Surrogate-model predictions

Within estimated HSE06, the Mg_Hf-Be_i pair in HfO2 (Pca21) (remark: shallow levels aren't counted) is found to have a ε(+2/0) above the valence band maximum of 0.74 eV.